HfVO$_{4}$ (hafnium vanadium oxide) (space group C2/m) by ML-r2SCAN+U -> log moment slope with log volume 0.36
CoV$_{3}$O$_{9}$ (cobalt vanadium oxide) (space group P4/nmm) by ML-r2SCAN+U -> log moment slope with log volume 0.02
ThMnNiO$_{4}$ (thorium manganese nickel oxide) (space group Pnma) by ML-r2SCAN+U -> log moment slope with log volume 0.10
LaCoAsN (space group P4/nmm) by ML-r²SCAN -> log moment slope with log volume 2.25
CeCuGeO (space group P4/nmm) by ML-r²SCAN -> log moment slope with log volume 0.91
intermetallic In₂ErRu₃Ga₃ (space group #38) by ML-r²SCAN (remark: 4f moments left out) -> log moment slope with log volume 3.52
intermetallic Co$_{5}$ZnGa$_{4}$ (space group P4/mmm) by ML-r²SCAN -> log moment slope with log volume 3.94
intermetallic Ti$_{4}$MnW$_{4}$ (space group I4/mmm) by ML-r²SCAN -> log moment slope with log volume 3.20